* Im-3m Nb(100) on Pnma YScO3(110): ML-r2SCAN+rVV10 (remark: this method failed a lab check) work of separation (WoS) 2.02 J m-2
* tetragonal tribarium silicate (110) on rhombohedral Ge4As2Te7(0001): ML-r2SCAN+rVV10 (remark: this method failed a lab check) work of separation (WoS) 0.51 J m-2
* orthorhombic bismuth trifluoride (100) on orthorhombic titanium digermanide (001): ML-r2SCAN+rVV10 (remark: this method failed a lab check) work of separation (WoS) 1.33 J m-2
* rhombohedral strontium nitride bromide (10-14) on tetragonal tin dioxide (100): ML-r2SCAN+rVV10 (remark: this method failed a lab check) work of separation (WoS) 0.98 J m-2